Estimates for ideal, clean interfaces

Formula  Method  Remark  Work of separation [J/m²]
hexagonal V₂AlC(0001)/rhombohedral Ca₂AsI(10-11) junction  ML-estimated r2SCAN+rVV10  this method failed a lab check: work of separation  1.41
R-3m Sr2NBr(10-14) on Pnma SnSe(100)  ML-estimated r2SCAN+rVV10  -  0.6
I41/amd MoB(001) on I4/mmm In(110)  ML-estimated r2SCAN+rVV10  -  1.89
cubic TiC(100)/orthorhombic Nb₂C(100) junction  ML-estimated r2SCAN+rVV10  -  3.33
trigonal GaAsO₄(01-12)/hexagonal MoSe₂(0001) junction  ML-estimated r2SCAN+rVV10  -  0.34
P6/mmm LaCu2(0001) on I41/a CaWO4(001)  ML-estimated r2SCAN+rVV10  this method failed a lab check: work of separation  1.12
hexagonal Ti₂GaC(0001)/hexagonal WC(10-11) junction  ML-estimated r2SCAN+rVV10  -  5
P6222 TaGe2(10-11) on I4/mmm ZrH2(112)  ML-estimated r2SCAN+rVV10  -  2.48
D03 Fe₃Si(110)/cubic MgAl₂O₄(110) junction  ML-estimated r2SCAN+rVV10  this method failed a lab check: work of separation  1.64
cubic ScSb(100)/monoclinic As₂Se₃(010) junction  ML-estimated r2SCAN+rVV10  this method failed a lab check: work of separation  0.53
cubic Ca(100)/cubic BP(100) junction  ML-estimated r2SCAN+rVV10  this method failed a lab check: work of separation  3
bcc V(110)/layered LiNbO₂(0001) junction  ML-estimated r2SCAN+rVV10  this method failed a lab check: work of separation  0.85